formula	space group	system	method	remark	result
ScCo on Ga2AsSb(110)	-	-	ML-DFT-r2SCAN	-	interface energy -0.09 J/m²
Rb6Sn4SCl15F5	#13	-	ML-r2SCAN+rVV10	-	formation energy from the elements -1.99 eV/atom
Sc2YWO3N3	P21	(100) surface	ML-DFT-r2SCAN	-	IP 5.35 eV
MgAl2Se2S2	C2	-	ML-DFT-HSE06	-	high-frequency dielectric constant 4.56
TlPa7O19	P-6c2	-	ML-DFT-r2SCAN	-	hole effective mass 2.35 m0
Sr2Bi4SeS7	#2	-	ML-HSE06 with spin-orbit coupling where it matters, averaged at 300 K, over all directions	-	HSE06 mean hole effective mass mh* 0.78 m0
Ta2Cr(111) surface	#140	-	ML-DFT-r2SCAN	-	work function Φ 4.06 eV
SrBi2O4	C2/c	(10-1) surface	ML-r2SCAN+U	-	IP 5.14 eV
CaSrO2	R-3m	interstitial Cu	an ML model of the study of a defect (r2SCAN, against HSE06's band edges)	further charges may be stable	energy of formation of the defect with the Fermi energy at the gap centre, in the growth limit that favours it 3.50 eV
Na4Fe2S5	#2	-	ML-DFT-HSE06	-	high-frequency dielectric constant 4.63
amorphous SiO2/HfO2 with an oxide layer of 50% Lu and 50% Y, at 3.6×10¹⁴ cations/cm²	-	-	ML-DFT-r2SCAN	a learned potential made the glass; this method failed a lab check; the HfO2 is largely crystalline	threshold voltage shift ΔVth -0.312 V
NiAl(110) on LaScO3(001) (orthorhombic perovskite structure)	-	-	ML-r2SCAN+rVV10	this method failed a lab check	ideal work of separation 1.47 J/m²
Ti2PtCu2(110) surface	#71	-	an ML model of the study of adsorption in HSE06 (starting from r2SCAN's structures)	-	ΔE_H* (HSE06) -0.81 eV
amorphous Cu60Mo40	-	-	ML-DFT-r2SCAN	a learned potential made the glass; the modulus is about 15% above a fully relaxed glass's	Young modulus 124 GPa
ZrPd2Zn(110) surface	#225	-	ML-DFT-r2SCAN	-	surface energy γ 1.47 J/m²
BL ThNCl	-	-	ML-r2SCAN+rVV10	this method failed a lab check	W_sep 0.422 J/m²
amorphous 69SnO2·17MgO·14WO3	-	-	ML-r2SCAN+rVV10	a learned potential made the glass	ρ 6.25 g/cm³
La16Mg7ZrBi16	P1	-	ML-r2SCAN+rVV10	-	incompressibility 50.2 GPa
monolayer GaSe on Ti2CCl2	-	-	ML-r2SCAN+rVV10	-	ideal work of separation (unrelaxed) 0.23 J/m²
InOsO4	P2/c	-	ML-DFT-r2SCAN	-	formation energy from the elements -1.38 eV/atom
amorphous SiO2/HfO2 gate stack with 50% Rb–50% Ta oxide dipole layer	-	-	ML-DFT-r2SCAN	a learned potential made the glass; this method failed a lab check; the HfO2 is largely crystalline	threshold voltage shift ΔVth -1.183 V
Sc3Cu3As4	#220	-	ML-DFT-r2SCAN	-	formation energy from the elements -0.83 eV/atom
Y8Mn4Sn9Pd3(11-2) surface	#6	-	an ML model of the study of adsorption in HSE06 (starting from r2SCAN's structures)	-	H2O adsorption energy (HSE06) -0.98 eV
FeAlV2O8	P-1	(01-1) surface	ML-r2SCAN+U+rVV10	-	IP 7.73 eV
Ge2Se3O	#12	-	ML-DFT-r2SCAN	-	modulus of rigidity (G) 11.0 GPa
amorphous Si69La18Ti13 oxynitride with 39% N	-	-	ML-DFT-HSE06	a learned potential made the glass	estimated Eg including tail states 3.36 eV
Fr2ZnAg3Se3F21	#44	-	ML-DFT-r2SCAN	-	formation energy from the elements -1.90 eV/atom
Ba0.5Pb0.5HfO3–KTaO3 heterointerface on Ba0.5Pb0.5SnO3(001)	-	-	an ML model of a dielectric-dependent hybrid + spin-orbit coupling	this method failed a lab check	valence band offset of Ba0.5Pb0.5HfO3 with respect to KTaO3 0.38 eV
Fe41Co31Hf15Ta13 metallic glass	-	-	ML-DFT-r2SCAN	a learned potential made the glass	ρ 11.15 g/cm³
In solute in Ta at 700 K	-	-	ML-DFT-r2SCAN	-	ΔG_seg at grain boundaries -0.35 eV
BaNbF7	Pa-3	-	ML-DFT-r2SCAN	-	me* 26.2 m0
NaBaAsS3	#147	-	ML-r2SCAN and HSE06	-	high-frequency dielectric constant 4.47